Estimated by a model fitted to DFT

According to surrogate r2SCAN+rVV10, the interface between TiAl(101) and rutile-structured GeO2(100) (remark: this method failed a lab check: a work of adhesion's change between two substrates) has a work of separation of 3.5 J/m². At the surrogate r2SCAN+rVV10 level, P2_1/m TaSe3(10-1) on top of Immm LiC(011) (remark: this method failed a lab check: work of separation) shows a work of separation of 0.3 J/m². At the surrogate r2SCAN+rVV10 level, I4_1/a SrZnF4(101) on top of I4_1/a CaMoO4(101) shows a work of separation of 1.5 J/m². At the surrogate r2SCAN+rVV10 level, R-3m Bi(01-15) on top of R-3m YOF(01-12) (remark: this method failed a lab check: work of separation) shows a work of separation of 0.3 J/m². According to surrogate r2SCAN+rVV10, Fm-3m Co2MnGe(110) on top of I-42d AgGaS2(101) (remark: this method failed a lab check: work of separation) has a work of separation of 1.7 J/m². According to surrogate r2SCAN+rVV10, I-42m Cu2CdGeTe4(110) on top of Pm-3m CsAu(110) has a work of separation of 0.8 J/m². At the surrogate r2SCAN+rVV10 level, Imm2 Cu2GeTe3(010) on top of P-3m1 TiSe2(0001) shows a work of separation of 0.3 J/m². According to surrogate r2SCAN+rVV10, the interface between Mo(110) and PdSi(111) (remark: this method has passed no lab check, and failed one on pairs that react) has a work of separation of 4 J/m². At the surrogate r2SCAN+rVV10 level, Pm-3m HfRu(100) on top of Pm-3m ErMg(111) shows a work of separation of 4 J/m². According to surrogate r2SCAN+rVV10, P6/mmm TiB2(10-12) on top of Pm-3m CoAl(100) has a work of separation of 5.7 J/m². At the surrogate r2SCAN+rVV10 level, P6_3/mmc Pt2B(0001) on top of Fm-3m Li2Te(111) (remark: this method failed a lab check: work of separation) shows a work of separation of 1.3 J/m². According to surrogate r2SCAN+rVV10, Cmcm TlI(010) on I4/mmm Ba4Sb2O(101) has a work of separation of 0.5 J/m². At the surrogate r2SCAN+rVV10 level, Pnma TcP3(100) on top of Pmc2_1 AlGaN2(110) [wurtzite (10-10)] shows a work of separation of 2.4 J/m². At the surrogate r2SCAN+rVV10 level, I4_1/amd Sn(101) on top of P4/mmm FePt(101) shows a work of separation of 2.6 J/m². According to surrogate r2SCAN+rVV10, P-3m1 Ta2C(0001) on Fm-3m DyH2(111) has a work of separation of 2.6 J/m². According to surrogate r2SCAN+rVV10, the interface between CuPd(110) and Sc-ended ScB2(0001) (remark: this method has passed no lab check, and failed one on pairs that react) has a work of separation of 4.1 J/m². At the surrogate r2SCAN+rVV10 level, I4_1md NbP(001) on top of P4/mmm CuAu(110) shows a work of separation of 3.7 J/m². At the surrogate r2SCAN+rVV10 level, Pm-3m NbO(100) on top of Pm-3m NdCd(100) shows a work of separation of 2.7 J/m². At the surrogate r2SCAN+rVV10 level, P6_3/mmc Ta2AlC(0001) on top of Cmcm FeAl6(001) shows a work of separation of 4.2 J/m². According to surrogate r2SCAN+rVV10, Fm-3m YH2(110) on top of Pnma YF3(010) (remark: this method failed a lab check: work of separation) has a work of separation of 1 J/m². According to surrogate r2SCAN+rVV10, Fm-3m Pt(110) on top of R32 Ni3S2(10-11) has a work of separation of 3 J/m². At the surrogate r2SCAN+rVV10 level, Fm-3m NbN(100) on top of Immm RbO(001) (remark: this method failed a lab check: work of separation) shows a work of separation of 0.3 J/m². At the surrogate r2SCAN+rVV10 level, P2_1/c Co2Al9(001) on top of P6_3/mmc Zn(0001) shows a work of separation of 2 J/m². At the surrogate r2SCAN+rVV10 level, P63/mmc MoTe2(0001) on R-3m Sb2Te2Se(0001) shows a work of separation of 0.3 J/m². According to surrogate r2SCAN+rVV10, P6/mmm YCu5(0001) on top of Fm-3m NiSi2(111) has a work of separation of 3 J/m². At the surrogate r2SCAN+rVV10 level, P6_3/mcm Y5Ge3(0001) on top of Im-3m V(110) shows a work of separation of 3 J/m². At the surrogate r2SCAN+rVV10 level, Pm-3m YPt3(110) on Pna21 ZnCl2(010) (remark: this method failed a lab check: work of separation) shows a work of separation of 1.6 J/m². According to surrogate r2SCAN+rVV10, the interface between Pd(111) and Ta-ended TaB2(0001) (remark: this method has passed no lab check, and failed one on pairs that react) has a work of separation of 5.5 J/m². At the surrogate r2SCAN+rVV10 level, P-6m2 TaN(11-20) on top of Immm Li2PdO2(011) (remark: this method failed a lab check: work of separation) shows a work of separation of 3.4 J/m². According to surrogate r2SCAN+rVV10, P4/nmm SrHCl(001) on top of P6_3/mmc WSe2(0001) has a work of separation of 0.2 J/m². According to surrogate r2SCAN+rVV10, Pm-3m MgAg(100) on top of P-3m1 HfS2(0001) (remark: this method failed a lab check: work of separation) has a work of separation of 1.1 J/m². According to surrogate r2SCAN+rVV10, Pm-3m Ti3AlN(110) on top of Fm-3m Ca(110) has a work of separation of 2.2 J/m².